Estimates, from a fitted model

Columns: ML-estimated second-order elastic constant C12 [GPa]; ML-estimated shear modulus [gigapascals]
K3LaCl6 12 8.0
Na2Cr2PbO8 [R-3m, no. 166] 27 21.7
Cs3Mo2F15 9 6.2
CdN 76 42.7
Zr3FeB8 100 199
Zn5CdO6 110 38.2
Mo3Sb5.68Te1.32 73 61
CeCo6Ge2C2 130 86
TeO 24 24.0
Nb11.01Ni1.99 140 53
Er2Zr2O7 100 93
Tb4.5MnBi0.5 [F-43m] 30 25.8
Sn2CdSe5 26 15.0
CeP3 40 40.2
MoCdTi 90 55
Hf3S 100 58